Estimated by a model fitted to DFT

With surrogate r²SCAN+rVV10, we obtain for Ir4Si5(100) on top of YGa2(10-11) an interfacial work of separation of 2.3 J/m^2. Calculations on TiB2(10-12) on top of VH2(110) with surrogate r²SCAN+rVV10 yield an interfacial work of separation of 3.9 J/m^2. Calculations on the NiAl(110)/C(0001) (graphite type) interface with surrogate r²SCAN+rVV10 (remark: this method failed its lab check) yield an interfacial work of separation of 0.3 J/m^2. Calculations on KNbO3(010) on top of SnO2(100) with surrogate r²SCAN+rVV10 yield an interfacial work of separation of 1.4 J/m^2. Calculations on TiTe2(0001) on top of ZnGeO3(0001) with surrogate r²SCAN+rVV10 (remark: this method failed a lab check: work of separation) yield an interfacial work of separation of 0.4 J/m^2. With surrogate r²SCAN+rVV10, we obtain for cubic PbTiO3(110) on top of Tb2O2Te(103) an interfacial work of separation of 1.4 J/m^2. Calculations on the Cr(110)/C40-structured TaSi2(11−21) interface with surrogate r²SCAN+rVV10 (remark: this method has passed no lab check, and failed one on pairs that react) yield an interfacial work of separation of 4.2 J/m^2. Calculations on MgAu(111) on top of Y2SiO5(11-1) with surrogate r²SCAN+rVV10 (remark: this method failed a lab check: work of separation) yield an interfacial work of separation of 1.4 J/m^2. Calculations on Pm-3m TiRe(110) on P-6m2 TaN(10-10) with surrogate r²SCAN+rVV10 yield an interfacial work of separation of 4 J/m^2. With surrogate r²SCAN+rVV10, we obtain for Cmcm HfGe2(010) on P-4m2 Si3Ge(110) [diamond structure (100)] (remark: this method failed a lab check: work of separation) an interfacial work of separation of 2.5 J/m^2. With surrogate r²SCAN+rVV10, we obtain for F-43m NbRuSb(100) on F-43m ScPtSb(100) an interfacial work of separation of 3.7 J/m^2. With surrogate r²SCAN+rVV10, we obtain for Al(111) on ZrO2(−111) (baddeleyite structure) (remark: this method failed a lab check: a work of adhesion's change between two substrates) an interfacial work of separation of 1 J/m^2.